Machine-learning estimates, not calculations

Crystal	Method	Remark	Work of separation [J/m2]
ZnSe₂(110) (Pa3̄) on a SrBi₂O₄(100) (C2/m) substrate	surrogate r2SCAN+rVV10	-	0.32
P42/mnm MoO2(101) on P6222 NbGe2(0001)	surrogate r2SCAN+rVV10	-	2.19
La(111) on Ru-ended RuSi(111) (caesium chloride structure)	surrogate r2SCAN+rVV10	this method has passed no lab check, and failed one on pairs that react	3.63
Fd-3m ZnGa2O4(110) on F-43m NbFeSb(110)	surrogate r2SCAN+rVV10	-	2.28
InTe(110) (Fm3̄m) on a GeTe(110) (Fm3̄m) substrate	surrogate r2SCAN+rVV10	this method failed a lab check: work of separation	0.82
Hf₅Al₃N(101̄0) (P6₃/mcm) on a W₅Si₃(110) (I4/mcm) substrate	surrogate r2SCAN+rVV10	-	3.81
TiB₂(101̄2) (P6/mmm) on a WSi₂(101) (I4/mmm) substrate	surrogate r2SCAN+rVV10	-	3.5
Ti(0001) deposited on In₂O₃(011̄2) (corundum type)	surrogate r2SCAN+rVV10	this method failed a lab check: a work of adhesion's change between two substrates	4.98
P21/c Ca3WO6(010) on Pm-3m SrTiO3(110)	surrogate r2SCAN+rVV10	-	2.61
P63/mmc Cd(10-10) on P4/mcc NbTe4(110)	surrogate r2SCAN+rVV10	-	0.59
Ag₂O(110) (Pn3̄m) on a SiO₂(101̄1) (P3₂21) substrate	surrogate r2SCAN+rVV10	-	1.92
C2/c Ta6S(100) on P-3m1 MgBe2N2(0001)	surrogate r2SCAN+rVV10	this method failed a lab check: work of separation	1.92
Hf₅Al₃N(101̄0) (P6₃/mcm) on a CoGe₂(201) (Cmce) substrate	surrogate r2SCAN+rVV10	-	3.09
RbSmSe₂(0001) (R3̄m) on a PbSe(100) (Fm3̄m) substrate	surrogate r2SCAN+rVV10	-	0.23
P63/mmc MoTe2(0001) on R-3 SbI3(0001)	surrogate r2SCAN+rVV10	-	0.22
NaBr(100) (Fm3̄m) on an AgBr(111) (Fm3̄m) substrate	surrogate r2SCAN+rVV10	-	0.34
Nb₂B₃(111) (Cmcm) on a C(0001) (P6₃/mmc) substrate	surrogate r2SCAN+rVV10	-	0.55
K(110) (Im3̄m) on a CuAlO₂(101̄0) (P6₃/mmc) substrate	surrogate r2SCAN+rVV10	this method failed a lab check: work of separation	0.67
Ta₂B(101) (I4/mcm) on an As(0001) (R3̄m) substrate	surrogate r2SCAN+rVV10	-	2.71
Ca(110) (Fm3̄m) on a Cs₂HgO₂(101) (I4/mmm) substrate	surrogate r2SCAN+rVV10	this method failed a lab check: work of separation	0.77
LaCuO₃(112̄0) (R3̄c) on a Sc₃InN(110) (Pm3̄m) substrate	surrogate r2SCAN+rVV10	-	5.1
Co(0001) deposited on Ti-terminated orthorhombic perovskite-structured CaTiO₃(010)	surrogate r2SCAN+rVV10	this method failed a lab check: a work of adhesion's change between two substrates	1.63
CuSe₂(010) (Pnnm) on an AlN(101̄0) (P6₃mc) substrate	surrogate r2SCAN+rVV10	this method failed a lab check: work of separation	1.2
NbGa₃(101) (I4/mmm) on a BaO(100) (Fm3̄m) substrate	surrogate r2SCAN+rVV10	this method failed a lab check: work of separation	0.97
Au(111) deposited on Ca-terminated orthorhombic perovskite-structured CaTiO₃(010)	surrogate r2SCAN+rVV10	this method failed a lab check: a work of adhesion's change between two substrates	0.89
Ni(111) on YTaO4(−111) (M′-fergusonite structure)	surrogate r2SCAN+rVV10	this method failed a lab check: a work of adhesion's change between two substrates	1.29
YPd₃(111) (Pm3̄m) on a MoC(101̄0) (P6̄m2) substrate	surrogate r2SCAN+rVV10	-	3.6
TaO₂(110) (P4₂/mnm) on a TiAl₃(112) (I4/mmm) substrate	surrogate r2SCAN+rVV10	-	1.91
P63/mmc Hf3Al3C5(0001) on P-3m1 SrMg2N2(0001)	surrogate r2SCAN+rVV10	this method failed a lab check: work of separation	1.3
PdCu₃(111) (Pm3̄m) on a HfSe₃(001) (P2₁/m) substrate	surrogate r2SCAN+rVV10	this method failed a lab check: work of separation	1.31
Pnma NiGe(101) on P-3m1 Sc2C(01-11)	surrogate r2SCAN+rVV10	-	2.94
Ta₄N₅(100) (I4/m) on an Au(100) (Fm3̄m) substrate	surrogate r2SCAN+rVV10	-	2.23